Machine-learning estimates, not calculations

monoclinic HfO2 in P21/c, vacancy of Hf next to interstitial O; ML-predicted HSE06 hybrid DFT; pairing energy for (V_Hf–O_i) (q = 0) from V_Hf (q = 0) + O_i (q = 0) (positive if bound): 1.94 eV
θ-aluminium oxide in C2/m, No. 12, interstitial Se (Se_i) diffusion, doubly positive; ML-predicted r2SCAN meta-GGA; migration barrier: 0.67 eV
4H-silicon carbide in P63mc, No. 186, interstitial Zr (Zr_i) diffusion, singly positive; estimated HSE06 hybrid DFT; migration barrier: 2.23 eV
BN in F-43m, Ga on B's site next to interstitial N; ML-estimated HSE06 hybrid DFT; pairing energy for (Ga_B–N_i) (q = -1) from Ga_B (q = 0) + N_i (q = -1) (positive if bound): 0.27 eV